Every entry in this file is a machine-learned estimate of what the listed functional would return, not a calculated or measured result. Some random noise has been added.

In this work, the binding energy (cost of moving the two defects far apart, all species neutral) for germanium containing the Ti interstitial and one Hf atom in place of a host Ge atom as nearest neighbours at the surrogate HSE06 level is 1.4 eV.
The short answer is that the surrogate HSE06 pair binding strength (energy by which the neutral pair lies below its separate neutral constituents) for substitutional Nb and B substituting for Ge on neighbouring sites in Ge (Fd-3m) is 1.42 eV.
Within surrogate HSE06, the neutral-pair binding energy (positive when the pair is more stable than its separate neutral parts) for Hf occupying one N site directly beside Sb at a site normally held by O in orthorhombic Si2N2O comes to 1.61 eV.
Next is the Pt_i defect sitting between the NbIr film and the Si(001) surface (remark: an idealized interface), where surrogate r2SCAN puts the interfacial dopant segregation energy at about -2.4 eV.
